Rough figures, taken from calculations and perturbed at random.

System: a pair made of a Be substitutional and a Be substitutional in diamond (carbon); functional: approximate HSE; pairing energy for neutral pair from neutral constituents (> 0 is attractive): 2.96 eV.
The activation energy for diffusion for Zn migration by the vacancy mechanism in Ti (P63/mmc, hcp, on Ti's site, paired with a vacancy of Ti), according to approximate r²SCAN, is 3.5 eV.
For reference, the approximate r²SCAN migration energy (Em) for three-dimensional transport for In diffusing interstitially in silicon (charge state +1) is about 0.98 eV.
Result for Se for Si in plane 3 (site 3, with 1 Ge and 3 Si as neighbours) at a contact of amorphous Ti0.50(Si,Ge)0.50 on Si0.5Ge0.5, wide sample 3, approximate HSE06 with spin–orbit coupling level, electron barrier height shift: about -0.33 eV.
Turning to the GeH/PtTeSe vdW heterojunction, the approximate r²SCAN+rVV10 with HSE06 band edges electron barrier from PtTeSe into GeH amounts to 0.85 eV.
In approximate r²SCAN, the pairing energy for O_{C} (q = +2) + N_{i} (q = -1) → (O_{C}-N_{i}) (q = +1) (> 0 is attractive) associated with a pair made of O on the C site and N in an interstitial position in 4H-silicon carbide (remark: O_C–N_i(+1) can rearrange into a lower defect; O_C–N_i can rearrange into a lower defect; N_i can rearrange into a lower defect) is 2.6 eV.
For the impurity energy at the interface relative to the Si interior of substitutional Tl on Ge or Si sites at the Si0.75Ge0.25/Si(110) interface (0.6×10¹⁴ cm⁻²) (remark: the alloy is an ordered stand-in), approximate r²SCAN yields -0.1 eV.
If you need the unrelaxed Wad for largely disordered Al3Pb/HfO2 (remark: a learned potential made the glass), approximate r²SCAN gives about 1.60 J/m².
The approximate HSE pairing energy for neutral pair from neutral constituents (> 0 is attractive) for Ca on Al's site next to a vacancy of Al in wurtzite AlN (P63mc) (remark: the host may rearrange around Ca_Al–v_Al(0); Ca_Al–v_Al can rearrange into a lower defect; v_Al can rearrange into a lower defect) is about 1.98 eV.
Result for the SrTiO3/KTaO3 interface grown on CaHfO3(001), approximate dielectric-dependent hybrid with spin–orbit coupling level, hole barrier from SrTiO3 into KTaO3: about 0.46 eV.
For the single-layer MoS2/NbS2 interface, we find the approximate r²SCAN+rVV10 work per unit area to rigidly separate the interface to be about 0.3 J/m².
For the pairing energy for neutral pair from neutral constituents (> 0 is attractive) for a pair made of Si on the La site and a vacant La site in A-type lanthanum oxide (remark: the host may rearrange around Si_La–v_La(0); Si_La–v_La can rearrange into a lower defect; the host may rearrange around v_La(0)), the approximate HSE value is about 4.16 eV.
Our approximate HSE estimate of the barrier to migration along the (0 0 1) plane for Na migration by the interstitial mechanism in SnO (P4/nmm, tetragonal, charge +1) is about 0.72 eV.
Approximate HSE trap depth Ec − Et (-3/-2) for a pair made of Ge on the Y site and a vacant O site in cubic yttrium oxide: 0.29 eV.
For a pair made of Ca on the Y site and a vacant Y site in cubic yttrium oxide, the pairing energy for Ca_{Y} (q = -1) + Vac_{Y} (q = -2) → (Ca_{Y}-Vac_{Y}) (q = -3) (> 0 is attractive) expected from approximate PBE0 is -0.52 eV.
In the case of O as an interstitial at the interface of Si0.5Ge0.5 on Si(001) (0.84×10¹⁴ per cm²) (remark: the alloy is an ordered stand-in), the ΔE_seg (Si0.5Ge0.5 bulk → interface) from approximate r²SCAN is about 0.11 eV.
